Machine-learning estimates, not calculations

HfO2 (Pca21), Sc on Hf's site next to interstitial Cu | surrogate HSE06 | binding energy for all-neutral constituents: 4.93 eV
wurtzite AlN (P63mc), Si_Al-Co_i complex | ML-HSE06 | binding energy (positive if they attract) (between neutral defects): 1.43 eV
4H-SiC, substitutional Sn on the C site in the first coordination shell of a single F interstitial | estimated HSE06 | pair binding energy for a Fermi level at mid-gap: 0.51 eV
wurtzite GaN (P63mc), Br_N substitutional defect directly beside Al substituting for Ga | estimated HSE06 | binding energy (positive if they attract) (Al_Ga(0) + Br_N(0) → Al_Ga–Br_N(0)): 0.13 eV
m-ZrO2, 1NN complex of a single Fe interstitial with W substituting for Zr | ML-predicted HSE06 (remark: shallow levels aren't counted) | transition level above valence band (+3/+2): 2.59 eV